La2Pt9Cu in P4/mmm, #123 by ML-DFT (r2SCAN) -> imaginary dielectric function ε2 (interband only) at 3 eV 17
SrCoIrSi2 in Pmc21, #26 by ML-DFT (r2SCAN) -> imaginary dielectric function ε2 (interband only) at 3 eV 10
MnRhNiGe in F-43m, #216 by ML-DFT (r2SCAN) -> imaginary dielectric function ε2 (interband only) at 3 eV 13
Mn7Al4Cu14Au in Fm-3m, #225 by ML-DFT (r2SCAN) -> imaginary dielectric function ε2 (interband only) at 3 eV 11
Ti3TaRu2 in P4/mmm, #123 by ML-DFT (r2SCAN) -> imaginary dielectric function ε2 (interband only) at 3 eV 24
Sr3Mg12Al2Ag7 in P-6c2, #188 by ML-DFT (r2SCAN) -> imaginary dielectric function ε2 (interband only) at 3 eV 6.0
Zr3Ti3CdInC4 in I4/mmm, #139 by ML-DFT (r2SCAN) -> imaginary dielectric function ε2 (interband only) at 3 eV 14
SrSiBiSbPd2 in Cmm2, #35 by ML-DFT (r2SCAN) -> imaginary dielectric function ε2 (interband only) at 3 eV 11
Ca3Ni6Sb4P2 in Immm, #71 by ML-DFT (r2SCAN) -> imaginary dielectric function ε2 (interband only) at 3 eV 9
Pr3Mn4Sn4 in Immm, #71 by ML-DFT (r2SCAN) -> imaginary dielectric function ε2 (interband only) at 3 eV 14
Sr2In3Al in P3m1 by ML-DFT (r2SCAN) -> imaginary dielectric function ε2 (interband only) at 3 eV 14
La4ScHg3 in P4/mmm, #123 by ML-DFT (r2SCAN) -> imaginary dielectric function ε2 (interband only) at 3 eV 8
In2FeCo3Pd2Rh3 in C2/m by ML-DFT (r2SCAN) -> imaginary dielectric function ε2 (interband only) at 3 eV 13
ScFeCoGe2 in Pna21 by ML-DFT (r2SCAN) -> imaginary dielectric function ε2 (interband only) at 3 eV 13
CuNiSbSe3 in P21/m by ML-DFT (r2SCAN) -> imaginary dielectric function ε2 (interband only) at 3 eV 12
Ti5GeO2As2 in R-3m, #166 by ML-DFT (r2SCAN) -> imaginary dielectric function ε2 (interband only) at 3 eV 12
MnZrGa in I4mm, #107 by ML-DFT (r2SCAN) -> imaginary dielectric function ε2 (interband only) at 3 eV 14
Sr2Ge2Si in C2/m, #12 by ML-DFT (r2SCAN) -> imaginary dielectric function ε2 (interband only) at 3 eV 13
AlZn2Co2Cu in Cmmm, #65 by ML-DFT (r2SCAN) -> imaginary dielectric function ε2 (interband only) at 3 eV 12
AlPt2Au in P4/mmm by ML-DFT (r2SCAN) -> imaginary dielectric function ε2 (interband only) at 3 eV 15
AgMn4Sn in I4/mcm, #140 by ML-DFT (r2SCAN) -> imaginary dielectric function ε2 (interband only) at 3 eV 13
Ca28CeAg7Hg3Pd21 in P4/mmm by ML-DFT (r2SCAN) -> imaginary dielectric function ε2 (interband only) at 3 eV 5.1
Mg2As9 in C2/m, #12 by ML-DFT (r2SCAN) -> imaginary dielectric function ε2 (interband only) at 3 eV 15
Zr5Ru2Bi in I4/mcm, #140 by ML-DFT (r2SCAN) -> imaginary dielectric function ε2 (interband only) at 3 eV 18